Predictions of a model fitted to DFT for possibly hypothetical materials:

La2NiSn3 (Cm, no. 8), neutral nickel vacancy defect, Ni-rich regime / ML-r2SCAN / defect formation enthalpy ΔHf 0.62 eV
TlAuSe (Cmcm, no. 63), neutral selenium vacancy defect, Se-rich regime / ML-r2SCAN / defect formation enthalpy ΔHf 1.62 eV
Sr6Ta2NbN9 (P1, no. 1), neutral niobium vacancy defect, Nb-rich regime / ML-r2SCAN / defect formation enthalpy ΔHf 8.27 eV
Ta2Ru3Ge (P4/mmm, no. 123), neutral ruthenium vacancy defect, Ru-rich regime / ML-r2SCAN / defect formation enthalpy ΔHf 1.00 eV
Ru4SbSi3 (Pmn2_1, no. 31), neutral silicon vacancy defect, Si-rich regime / ML-r2SCAN / defect formation enthalpy ΔHf 2.72 eV
Nb5Al2Sb (I4/mcm, no. 140), neutral aluminum vacancy defect, Al-rich regime / ML-r2SCAN / defect formation enthalpy ΔHf 3.40 eV
VCo2Ge (P2_1/c, no. 14), neutral cobalt vacancy defect, Co-rich regime / ML-r2SCAN / defect formation enthalpy ΔHf 0.77 eV
SPdO2 (P2_1, no. 4), neutral oxygen vacancy defect, O-rich regime / ML-r2SCAN+U / defect formation enthalpy ΔHf 2.75 eV
Ra4HfSn2TaO12 (P4/mmm, no. 123), neutral oxygen vacancy defect, O-rich regime / ML-r2SCAN / defect formation enthalpy ΔHf 4.76 eV
Sc2HfN3 (P-3m1), neutral N vacancy, N-rich / ML-r2SCAN / defect formation enthalpy ΔHf 4.41 eV
Li8Si7HS8 (R-3m, no. 166), neutral lithium vacancy defect, Li-rich regime / ML-r2SCAN / defect formation enthalpy ΔHf 2.13 eV
FePSe (P2_1/c, no. 14), neutral selenium vacancy defect, Se-rich regime / ML-r2SCAN / defect formation enthalpy ΔHf 3.45 eV